La₄InSnO in Cmcm by ML-DFT-r2SCAN -> formation energy from the elements -1.36 eV per atom
TmFe₂O₄At in P4/mmm by ML-r2SCAN+rVV10 -> formation energy from the elements -2.14 eV per atom
Ca₃U₂Cd₃O₁₂ in C2/c by ML-DFT-PBEsol -> formation energy from the elements -2.54 eV per atom
RbCd₄As₂P in R3̄m by ML-r2SCAN+rVV10 -> formation energy from the elements -0.29 eV per atom
LiPtTe₂ in P2₁/m by ML-r2SCAN+rVV10 -> formation energy from the elements -0.58 eV per atom
ordered ScTe₀.₂₅Se₀.₇₅ in Pmmm by ML-DFT-r2SCAN -> formation energy from the elements -1.64 eV per atom
Mg3InGaO6 in R3m by ML-DFT-r2SCAN -> formation energy from the elements -2.48 eV per atom
La2DyAu2As4 in P4/nmm by ML-DFT-r2SCAN -> formation energy from the elements -1.20 eV per atom
Sr₂CaAu₇ in P4̄m2 by ML-DFT-r2SCAN -> formation energy from the elements -0.65 eV per atom
Ba3VSe5 in P63/mcm by ML-r2SCAN+rVV10 -> formation energy from the elements -1.87 eV per atom
Ni₁₃Zn₃ in Im3̄m by ML-DFT-r2SCAN -> formation energy from the elements -0.07 eV per atom
Rb₂Sc₂MnSe₆ in P4̄m2 by ML-r2SCAN+rVV10 -> formation energy from the elements -1.50 eV per atom